Estimates, from a fitted model

# ML-estimated surface electron affinity [eV]; ML-estimated heat conductivity [W m⁻¹ K⁻¹]; ML-estimated volume modulus [GPa]; ML-estimated fundamental gap [eV]; ML-estimated atomic volume Ω [Å³]
CuI2 is 4.4 1.5 18 1.48 32.1
Ba0.9Eu0.1Cu2S2 is 2.9 0.76 63 1.80 19.93